Estimated by a model fitted to DFT

Q: What does estimated r2SCAN+rVV10 give for Fm-3m TiN(100) on R-3m Sb(0001)?
A: The W_sep is 0.64 J/m2.

Task: estimate the estimated r2SCAN+rVV10 result for a film of ZnCr2O4(100) [Fd-3m] on MgRh2O4(100) [Fd-3m].
Answer: W_sep 5.19 J/m2

Q: What does estimated r2SCAN+rVV10 give for a film of HoHg(100) [Pm-3m] on GaAs(110) [F-43m] (remark: this method failed a lab check: work of separation)?
A: The W_sep is 2.23 J/m2.

Q: What does estimated r2SCAN+rVV10 give for P63/mmc Co(0001) on I4/mmm Nd2O2Te(103) (remark: this method failed a lab check: work of separation)?
A: The W_sep is 1.56 J/m2.

Task: estimate the estimated r2SCAN+rVV10 result for a film of Pt3Ge(101) [I4/mcm] on ScAl3N4(010) [Cm] [wurtzite (11-20)] (remark: this method failed a lab check: work of separation).
Answer: W_sep 2.4 J/m2

Task: estimate the estimated r2SCAN+rVV10 result for a film of TaNi3(100) [Pmmn] on Ru(10-10) [P6_3/mmc].
Answer: W_sep 5.56 J/m2

Task: estimate the estimated r2SCAN+rVV10 result for a film of Sc2S3(001) [Fddd] on GdGaO3(100) [Pnma].
Answer: W_sep 1.42 J/m2

Q: What does estimated r2SCAN+rVV10 give for a film of MgAl2O4(110) [Fd-3m] on Cu3TaSe4(110) [P-43m]?
A: The W_sep is 0.94 J/m2.

Q: What does estimated r2SCAN+rVV10 give for a film of Ti3AlC2(0001) [P6_3/mmc] on LaPt2(111) [Fd-3m]?
A: The W_sep is 3.59 J/m2.

Task: estimate the estimated r2SCAN+rVV10 result for a film of ZnSb2O6(100) [P4_2/mnm] on Ba3In2O6(001) [I4/mmm].
Answer: W_sep 0.7 J/m2

Task: estimate the estimated r2SCAN+rVV10 result for a film of Pb(110) [Fm-3m] on WC(10-10) [P-6m2].
Answer: W_sep 1.62 J/m2

Q: What does estimated r2SCAN+rVV10 give for a film of LaPb3(110) [Pm-3m] on Sr4P2O(001) [I4/mmm] (remark: this method failed a lab check: work of separation)?
A: The W_sep is 1.02 J/m2.